Estimated by a model fitted to DFT

crystal & space group & system & functional & remark & result \\
\hline
HfO2 & Pca21 & one N atom in an interstitial position and a vacant O site on neighbouring sites & ML-HSE06 & shallow levels aren't counted & ε(+5/+4) above the valence band maximum 1.1 eV \\
θ-Al2O3 & - & interstitial Ni, q = +1 & ML-predicted r2SCAN & - & migration barrier 0.16 eV \\
α-quartz SiO2 & - & complex of a Br atom occupying an O site and a C_O substitution & surrogate HSE06 & - & binding energy (positive if they attract) (Br_O(+1) + C_O(-2) → Br_O–C_O(-1)) 3.86 eV \\
wurtzite AlN & - & substitutional Mg on the Al site next to a single Co interstitial & surrogate HSE06 & - & pair binding energy at total charge 0 0.86 eV \\
HfZrO4 & Pc & As substituting for Hf with the Ba-on-Zr substitution as its nearest neighbour, an ordered alloy & surrogate HSE06 & - & binding energy with pair and constituents neutral 3.18 eV \\
3C-SiC & - & nearest-neighbor pair of the Si vacancy and In on the C site & estimated HSE06 & - & binding energy with pair and constituents neutral 4.71 eV \\
beta-Si3N4 & - & As_Si-Te_N pair & ML-estimated HSE06 & - & complex binding energy with E_F at the conduction band's bottom 1.24 eV \\
wurtzite GaN & - & C_Ga-C_i pair & ML-HSE06 & - & energy lowering upon pairing, C_Ga(+1) + C_i(0) → C_Ga–C_i(+1) 2.98 eV \\
GeO2 & P3121 & interstitial Fe atom [0], α-quartz & ML-predicted r2SCAN & - & kinetic barrier to long-range diffusion 0.4 eV \\
tetragonal ZrO2 & - & +2 state of Pd(i) & surrogate HSE06 & - & migration barrier 2.26 eV \\
Ga2O3 & C2/m & P_O + V_O complex in charge state -1, β-phase & estimated r2SCAN & - & energy barrier for diffusion (excluding formation) 3.64 eV \\
diamond cubic Si & Fd-3m & Ag on Si's site next to interstitial F & ML-HSE06 & - & neutral binding energy 1.47 eV \\